Calculated results with some random noise added

Task: estimate the approximate HSE06 result for a complex of C occupying one Si site and the Sb_Si substitutional defect at nearest-neighbour separation in diamond cubic Si.
Answer: pair binding energy (C_Si(0) + Sb_Si(+1) + 2 e⁻ → C_Si–Sb_Si(-1)) 0.06 eV